# Properties predicted by machine learning for known or invented materials

ML-r2SCAN meta-GGA run on triclinic C15H13N3OS2 in P-1, No. 2 finished: mean linear CTE at room temperature = 21.8 10⁻⁶/K
ML-r2SCAN meta-GGA run on monoclinic Rb2RuI4F2 in C2/m, No. 12 finished: mh = 1.32 m_0
ML-r2SCAN+rVV10 run on triclinic C5H6N3I in P-1, No. 2 finished: effective mass of electrons = 4.4 m_0
ML-r2SCAN meta-GGA run on tetragonal Ti-Ta-V-Rh compound TiTaVRh in P4mm, No. 99 finished: formation energy per atom = -0.40 eV/atom
ML-r2SCAN meta-GGA run on tetragonal SrGa3Si (strontium gallium silicide) in P4/nmm, No. 129 finished: K0 = 59 GPa
ML-r2SCAN+rVV10 with HSE06 band edges run on Ta(110) on a corundum-structured In2O3(0001) substrate finished: Schottky barrier height for electrons = -0.74 eV
ML-r2SCAN meta-GGA run on orthorhombic Ca-La-Y compound Ca3La2Y2 in Cmmm, No. 65 finished: predicted band-gap energy = 0.00 eV
ML-r2SCAN meta-GGA run on monoclinic Cu-Ag-Cr compound CuAg7Cr4 in C2, No. 5 finished: intraband plasma frequency = 3.18 eV
ML-r2SCAN+rVV10 with HSE06 band edges run on orthorhombic perovskite YScO3(001) on cubic CeO2(111) finished: valence band offset of YScO3 with respect to CeO2 = 0.23 eV
ML-r2SCAN+rVV10 run on BaH16C8O2N2 in P-1, (010) surface, from the bulk band edges finished: valence band maximum below the vacuum level = 5.52 eV
ML-r2SCAN meta-GGA run on orthorhombic La-Cu-Zn compound La3Cu3Zn8 in Immm, No. 71, V_La (q = 0) center, La-rich finished: energy of formation = 2.73 eV
ML-r2SCAN with HSE06 band edges run on Be2Si2AsP3 in C2, S on P's site (remark: further charges may be stable) finished: transition level ε(+/0) measured from the VBM = 1.61 eV
ML-r2SCAN+rVV10 run on monoclinic InGa3N4(010) [wurtzite (11-20)] with a face-centered cubic Th(100) overlayer (remark: this method failed a lab check) finished: work per unit area to separate the interface into two free surfaces = 3.00 J/m^2
ML-r2SCAN meta-GGA run on orthorhombic Ga2SbTe3 in Immm, No. 71 finished: r2SCAN plasma frequency = 4.91 eV
ML-HSE06+D3 run on trigonal Fr2NiP2 (francium nickel phosphide) in P3_121, No. 152 finished: predicted band-gap energy = 1.46 eV
ML-r2SCAN meta-GGA run on orthorhombic Hf3PtN (hafnium platinum nitride) in Pnma, No. 62, (210)-oriented surface finished: work function Φ = 3.76 eV
ML-r2SCAN meta-GGA run on triclinic Na4InGa3Sn4O16 in P1, No. 1 finished: mh = 6.9 m_0
ML-r2SCAN+U run on tetragonal LiCoTiO4 (lithium cobalt titanium oxide) in P4_122, No. 91 finished: shear modulus = 76 GPa
ML-HSE06 hybrid DFT run on HfAsO2 in C2/m finished: predicted band-gap energy = 0.00 eV
ML-r2SCAN meta-GGA run on Mg4Al11 in P-1, Al and Mg on each other's sites, charge: 0 finished: formation energy of a pair of neighbouring anti-site defects = 0.30 eV
ML-HSE06 with spin–orbit coupling run on In0.6875Ga0.3125As/In0.3125Al0.6875As0.5625Sb0.4375 on InP(001) (remark: this method failed a lab check) finished: valence band offset of In0.6875Ga0.3125As with respect to In0.3125Al0.6875As0.5625Sb0.4375 = -0.14 eV
ML-r2SCAN meta-GGA run on tetragonal Ca3ZnO4 (calcium zinc oxide) in P4/mmm, No. 123, Zn–Ca exchange defect, charge: 0 finished: formation energy of a pair of neighbouring anti-site defects = 0.28 eV
ML-r2SCAN meta-GGA run on amorphous In₂₇.₃P₆.₁Ga₂.₇Mg₁.₉O₆₂ (remark: a learned potential made the glass) finished: static relative permittivity εr = 13.6
ML-r2SCAN meta-GGA run on KNaV2PdO8 in P-1 finished: electronic dielectric constant = 4.63
ML-r2SCAN meta-GGA run on GaAs(110) with a Re overlayer finished: interface energy E_int = 1.56 J/m^2
ML-r2SCAN+rVV10 run on AgMg(110) on a La-terminated La2SiO5(010) substrate (remark: this method failed a lab check) finished: reversible work per unit area to separate the interface into two free surfaces = 0.93 J/m^2
ML-HSE06 hybrid DFT run on trigonal SiSn12Ge11RuO50 in P-3, No. 147 finished: predicted band-gap energy = 2.13 eV
ML-r2SCAN meta-GGA run on tetragonal Y3Ru2Ge (yttrium ruthenium germanide) in P4/mmm, No. 123, Ru–Ge exchange defect, charge: 0 finished: formation energy of a pair of neighbouring anti-site defects = 0.95 eV
ML-r2SCAN+rVV10 run on tetragonal Zr3GeO8(001) with a hexagonal Ti(10-11) overlayer (remark: this method failed a lab check) finished: work per unit area to separate the interface into two free surfaces = 4.16 J/m^2
ML-r2SCAN+rVV10 run on cubic PbS(111) with an anti-ThCr2Si2-type Gd2BiO2(101) overlayer (remark: this method failed a lab check) finished: work per unit area to separate the interface into two free surfaces = 1.04 J/m^2
ML-r2SCAN meta-GGA run on La2TiAu3Pt4 in P-4m2 finished: formation energy per atom = -0.86 eV/atom
ML-r2SCAN meta-GGA run on cubic zinc in Pm-3n, No. 223, isolated Ga impurity finished: enthalpy of dissolution of the solute from its elemental form = 0.13 eV